According to ML-r²SCAN, Ca2Ir2InCu3 in Cm has a rigidity modulus of 31.9 GPa.